Approximate values: calculated results with some random noise added.

With approximate HSE06 (Ansatz, on a learned potential's structure, mesh ang: 32), the GB segregation energy E_seg per defect for a Σ17(410) grain boundary in Cu with substitutional O at the loose site is -0.94 eV.
With approximate HSE, the interfacial segregation energy relative to bulk Si₀.₇₅Ge₀.₂₅ for H in an interfacial interstitial site of the Si₀.₇₅Ge₀.₂₅/Si(110) heterostructure (1.19×10¹⁴ per cm²) (remark: the alloy is an ordered stand-in) is 0.0 eV.
The approximate PBE0 result for the transition level ε(0/1+) measured from the VBM of an Al vacancy in α-Al₂O₃ (No. 167) (remark: the host may rearrange around v_Al(+1); v_Al can rearrange into a lower defect) is about 1.60 eV.
With the approximate HSE06 + SOC functional, the valence-band offset (first layer minus the second layer) for the Al₀.₃₇₅Ga₀.₆₂₅Sb/AlAs₀.₀₆₂₅Sb₀.₉₃₇₅ interface on GaSb(001) works out to 0.31 eV.
We report the approximate HSE pair binding energy (neutral defects, isolated defects minus complex) for a Hf vacancy paired with Zr incorporated on the Hf sublattice in m-HfO₂ (remark: the host may rearrange around Zr_Hf–v_Hf(0); the host may rearrange around v_Hf(0)) as about 0.01 eV.
With exchange and correlation described by approximate r²SCAN+rVV10 with HSE06 band edges, the valence-band offset (film minus the substrate) for the GaN(10-10) (P6₃mc)/ScNbO₄(010) (P2/c) heterojunction is 1.81 eV.
Modelling F at an interstitial site paired with As incorporated on the Si sublattice in low quartz (SiO₂) with approximate HSE, one finds that the metastable transition level ε(1-/0) measured down from the CBM is about 1.9 eV.
The approximate r²SCAN+rVV10 with HSE06 band edges valence-band offset (bottom layer minus the top layer) for a BiOCl/MoSSe heterobilayer (remark: this method failed a lab check: barrier for holes) is about 2.4 eV.
The value we adopt for the approximate HSE pair binding energy (neutral defects, isolated defects minus complex) of Sr incorporated on the Zr sublattice paired with Sr incorporated on the Zr sublattice in monoclinic ZrO₂ (remark: the host may rearrange around Sr_Zr–Sr_Zr(0); the host may rearrange around Sr_Zr(0)) is about 1.4 eV.
For GaSb/AlAs0.1875Sb0.8125 on GaSb(001), approximate HSE06 + SOC gives the conduction-band offset (second layer minus the first layer) as about 0.12 eV.
For reference, the approximate HSE energy change on moving the impurity from bulk silicon to the interface for Mg substituting for Ge or Si at the Si₀.₅Ge₀.₅/Si(110) heterointerface (1.19×10¹⁴ per cm²) (remark: another sort of site lies lower; the alloy is an ordered stand-in) is about -0.5 eV.
The table lists the approximate r²SCAN+rVV10 with HSE06 band edges valence-band offset (bottom layer minus the top layer) for a MoSTe/PtSe₂ heterobilayer (remark: this method failed a lab check: barrier for holes) as -1.3 eV.
The value we adopt for the approximate r²SCAN upper bound to the energy barrier for 2D migration in the (0 1 0) plane of K diffusing interstitially in ordered ferroelectric HfZrO₄ (No. 7, singly positive) is 1.58 eV.
Note that the approximate r²SCAN+rVV10 with HSE06 band edges valence-band offset (bottom layer minus the top layer) for PbO on Sb2Te2Se (remark: this method failed a lab check: barrier for holes) is about 0.48 eV.
If you need the metastable transition level ε(0/1+) measured from the VBM for B incorporated on the Mg sublattice paired with Al incorporated on the Mg sublattice in periclase (MgO) (remark: Al_Mg–B_Mg can rearrange into a lower defect), approximate r²SCAN gives 5.2 eV.
For the transition level ε(3-/1-) measured down from the CBM of Sr on Hf's site next to interstitial H in HfZrO4 (Pc, an ordered alloy), approximate HSE yields 1.34 eV.
